Estimates for ideal, clean interfaces

At the estimated r2SCAN+rVV10 level, hexagonal VB2 (10-12) on MAX-phase Ti2AlN (0001) shows an interfacial work of separation of 5.19 J m⁻². According to estimated r2SCAN+rVV10, tetragonal Nb4O5 (201) on cubic Mg2Ge (110) (remark: this method failed a lab check: work of separation) has an interfacial work of separation of 1.56 J m⁻². At the estimated r2SCAN+rVV10 level, cubic TaN (100) on tetragonal Ba2Nb5O9 (001) shows an interfacial work of separation of 1.39 J m⁻². According to estimated r2SCAN+rVV10, δ-Ni2Si (100) on hexagonal Nb3Te4 (10-10) has an interfacial work of separation of 1.98 J m⁻². According to estimated r2SCAN+rVV10, cubic BaMoO3 (110) on monoclinic Nb2O5 (001) (remark: this method failed a lab check: work of separation) has an interfacial work of separation of 1.6 J m⁻². At the estimated r2SCAN+rVV10 level, Fm-3m LaMg3(100) on P-421m BaSe3(001) (remark: this method failed a lab check: work of separation) shows an interfacial work of separation of 2.63 J m⁻². At the estimated r2SCAN+rVV10 level, monoclinic Ga2O3 (100) on orthorhombic SiSe2 (110) shows an interfacial work of separation of 0.25 J m⁻². At the estimated r2SCAN+rVV10 level, cubic TiRu (100) on α-Ta (111) shows an interfacial work of separation of 5.07 J m⁻². At the estimated r2SCAN+rVV10 level, L12 ScRh3 (100) on cubic NaBr (100) (remark: this method failed a lab check: work of separation) shows an interfacial work of separation of 0.56 J m⁻². At the estimated r2SCAN+rVV10 level, tetragonal Y2BiO2 (103) on hexagonal Hf5Al3N (10-10) shows an interfacial work of separation of 1.81 J m⁻². According to estimated r2SCAN+rVV10, sillenite Bi12SiO20 (100) on B1 NaI (100) has an interfacial work of separation of 0.47 J m⁻². According to estimated r2SCAN+rVV10, TaN (10-10) [P-62m] on hexagonal Ti (10-10) has an interfacial work of separation of 5.68 J m⁻². According to estimated r2SCAN+rVV10, Fd-3m LaNi2(111) on R-3m Al4C3(0001) (remark: this method failed a lab check: work of separation) has an interfacial work of separation of 1.68 J m⁻². At the estimated r2SCAN+rVV10 level, P4/mbm Hf3Si2(111) on I-42d AgAlS2(110) (remark: this method failed a lab check: work of separation) shows an interfacial work of separation of 2.25 J m⁻². According to estimated r2SCAN+rVV10, P-6m2 GaSe(0001) on R-3 CaSnO3(0001) has an interfacial work of separation of 0.35 J m⁻². According to estimated r2SCAN+rVV10, hexagonal Ru (10-10) on trigonal CaSb2O6 (10-12) (remark: this method failed a lab check: work of separation) has an interfacial work of separation of 1.85 J m⁻². According to estimated r2SCAN+rVV10, P4/mmm FePt(100) on P6/mmm ZrB2(10-11) has an interfacial work of separation of 3.84 J m⁻². According to estimated r2SCAN+rVV10, cubic NiMnSb (111) on tetragonal Nb5Te4 (100) has an interfacial work of separation of 1.17 J m⁻². According to estimated r2SCAN+rVV10, Pnma Ni2Si(100) on Fm-3m Au(110) has an interfacial work of separation of 2.85 J m⁻². According to estimated r2SCAN+rVV10, Fm-3m NaBr(100) on Pnnm FeSe2(101) has an interfacial work of separation of 0.45 J m⁻². At the estimated r2SCAN+rVV10 level, Au(001) on Ti2N(110) (anti-rutile structure) (remark: this method has passed no lab check, and failed one on pairs that react) shows an interfacial work of separation of 3.56 J m⁻². According to estimated r2SCAN+rVV10, scheelite CaWO4 (101) on cubic BAs (110) has an interfacial work of separation of 0.4 J m⁻². At the estimated r2SCAN+rVV10 level, cubic ScAl3 (100) on tetragonal Ni3P (110) shows an interfacial work of separation of 3.05 J m⁻². At the estimated r2SCAN+rVV10 level, tetragonal TaMoN (001) on tetragonal TlInTe2 (211) (remark: this method failed a lab check: work of separation) shows an interfacial work of separation of 0.88 J m⁻². At the estimated r2SCAN+rVV10 level, enargite Cu3AsS4 (110) on tetragonal SnO2 (100) shows an interfacial work of separation of 0.39 J m⁻². At the estimated r2SCAN+rVV10 level, the La (111)–Mo-terminated Mo3Si (110) (A15 type) interface (remark: this method has passed no lab check, and failed one on pairs that react) shows an interfacial work of separation of 3.2 J m⁻². At the estimated r2SCAN+rVV10 level, antiperovskite Ti3InN (111) on orthorhombic InS (101) (remark: this method failed a lab check: work of separation) shows an interfacial work of separation of 2.71 J m⁻². At the estimated r2SCAN+rVV10 level, I4/mmm WSi2(110) on R-3m Ti5Al2C3(0001) shows an interfacial work of separation of 4.77 J m⁻². At the estimated r2SCAN+rVV10 level, Pnma NiGe(001) on Pm-3m VIr3(100) shows an interfacial work of separation of 4.08 J m⁻². According to estimated r2SCAN+rVV10, orthorhombic VB (010) on hexagonal Pd2Si (10-10) has an interfacial work of separation of 4.12 J m⁻². At the estimated r2SCAN+rVV10 level, hexagonal AcCl3 (10-10) on tetragonal Bi2O2Te (101) shows an interfacial work of separation of 0.22 J m⁻². At the estimated r2SCAN+rVV10 level, hexagonal MoS2 (0001) on rhombohedral ZnPtF6 (01-12) shows an interfacial work of separation of 0.22 J m⁻².